Surrogate-model predictions

| compound | space group | case | method | remark | result |
|---|---|---|---|---|---|
| monoclinic HfO2 | - | vacant Hf site next to a K_i interstitial | surrogate HSE06 | shallow levels aren't counted | ε(-1/-3) − E_V 1.91 eV |
| cuprite Cu2O | - | one Hf atom in place of a host Cu atom immediately neighbouring one Hf atom in place of a host Cu atom | surrogate HSE06 | - | binding energy with the Fermi level at mid-gap -0.17 eV |
| 4H-SiC | P63mc | Be on Si's site next to Sn on C's site | ML-estimated HSE06 | - | binding energy for Be_Si(-2) + Sn_C(0) → Be_Si–Sn_C(-2) 0.93 eV |
| cubic GaP | - | Fe on Ga's site next to Na on Ga's site | estimated HSE06 | shallow levels aren't counted | thermodynamic charge transition level (0/-1) from the valence band 0.31 eV |
| bulk hexagonal BN | - | Sb on B's site next to interstitial H | ML-estimated HSE06 | - | binding energy when E_F lies at mid-gap 3.07 eV |
| monoclinic ZrO2 | P21/c | C_O substitution paired with In replacing a Zr atom | ML-HSE06 | shallow levels aren't counted | distance of the +1/0 level below the conduction band 2 eV |
| Hf0.5Zr0.5O2 in hafnia's polar orthorhombic form, with Hf and Zr in alternate (001) planes | - | Sr occupying one Zr site next to one Cr atom in an interstitial position | surrogate HSE06 | - | energy lowering upon pairing, Sr_Zr(-2) + Cr_i(0) → Sr_Zr–Cr_i(-2) 0.38 eV |
| alpha-quartz SiO2 | - | K interstitial immediately neighbouring the H_i defect | ML-predicted HSE06 | shallow levels aren't counted | transition level above valence band (0/-2) 7.69 eV |
| alpha-Al2O3 | R-3c | nearest-neighbour configuration of the Cd-on-Al substitution and Y substituting for Al | surrogate HSE06 | - | complex binding energy, Cd_Al(-1) + Y_Al(0) → Cd_Al–Y_Al(-1) 0.07 eV |
| wurtzite AlN | - | Ca replacing an Al atom beside Ba on the Al site | ML-predicted HSE06 | shallow levels aren't counted | energy of the +1/0 transition above the valence band top 0.95 eV |
| CuAu-I ordered InGaAs2 | P-4m2 | nearest-neighbour configuration of Al occupying one In site and a single In vacancy, an ordered alloy | ML-predicted HSE06 | - | pair binding energy at total charge -1 0.04 eV |
| zinc-blende CdTe | - | 0 state of the Mo interstitial | ML-estimated r2SCAN | - | energy barrier for diffusion (excluding formation) 0.67 eV |
| hexagonal La2O3 | - | N on the O sublattice directly beside B on the La sublattice | ML-estimated HSE06 | shallow levels aren't counted | transition level for -1/-3 relative to the VBM 4.72 eV |
| wurtzite GaN | - | Be at a Ga site paired with an extra, interstitial Cu atom | surrogate HSE06 | - | binding energy of the pair in charge state 0 1.38 eV |
| zinc-blende GaAs | - | Cd on Ga's site next to Ga on As's site | ML-predicted HSE06 | shallow levels aren't counted | transition level below conduction band (0/-1) 0.87 eV |
| diamond cubic Si | Fd-3m | extra F atom between lattice sites next to the Fe interstitial | estimated HSE06 | - | equilibrium binding energy at the valence band's top -0.18 eV |
| bixbyite In2O3 | - | Mg on In's site next to Sc on In's site | ML-estimated HSE06 | - | fixed-charge binding energy (q = +1) 0.46 eV |
| zinc-blende InP | - | nearest-neighbour configuration of F occupying one P site and Ga substituting for P | surrogate HSE06 | - | association energy for F_P(+2) + Ga_P(0) → F_P–Ga_P(+2) 0.57 eV |
| ceria (CeO2) | Fm-3m | one Zn atom in place of a host Ce atom paired with Hf on the Ce sublattice at nearest-neighbour distance | ML-HSE06 | - | binding energy at E_F = mid-gap 0.3 eV |
| rhombohedral LaAlO3 | R-3c | nearest-neighbour configuration of substitutional Ge on the Al site and one Li atom in place of a host Al atom | ML-estimated HSE06 | - | binding energy of the complex formed via Ge_Al(+1) + Li_Al(0) → Ge_Al–Li_Al(+1) 0.2 eV |
| zinc-blende ZnTe | - | single Zn vacancy as a nearest neighbour of the V_Zn defect | ML-HSE06 | - | pair binding energy (v_Zn(-1) + v_Zn(-1) → v_Zn–v_Zn(-2)) 0.39 eV |
| hafnon, HfSiO4 | - | Re replacing a Si atom beside a P_Hf substitution | surrogate HSE06 | - | neutral-state association energy 2.02 eV |
| ZnO | P63mc | Cr in interstitial configuration with charge +2, wurtzite | ML-HSE06 | - | migration energy 0.86 eV |
| β-Si3N4 | - | complex of Re substituting for Si and Y substituting for Si | ML-HSE06 | - | binding energy (positive if they attract) (between neutral defects) 2.88 eV |